Predictions of a model fitted to DFT for possibly hypothetical materials

## chromium aluminum carbide (0001) on top of bismuth oxyselenide (112)
ML-r2SCAN+rVV10 with HSE06 band edges results
remark: this method failed a lab check
electron barrier: -0.56 eV

## P42/mnm TaO2(100) on Fm-3m SrS(100)
ML-r2SCAN+rVV10 with HSE06 band edges results
remark: this method failed a lab check
electron barrier: 1.13 eV

## titanium aluminide (110) on top of RbDyO$_2$ (10$\bar{1}$1)
ML-r2SCAN+rVV10 with HSE06 band edges results
remark: this method failed a lab check; 4f levels left out
electron barrier: 1.02 eV

## platinum (111) on top of As$_2$SO$_6$ (001)
ML-r2SCAN+rVV10 with HSE06 band edges results
remark: this method failed a lab check
electron barrier: 2.94 eV